Machine-learning estimates, not calculations

CdTe [F-43m], Sc_Cd bound to a nearest-neighbour Cd vacancy with charge -1, zinc-blende by estimated r2SCAN → rate-limiting migration barrier 1.21 eV
ZnTe, Pd interstitial with charge +1, zinc-blende by ML-predicted r2SCAN → energy barrier for diffusion (excluding formation) 0.26 eV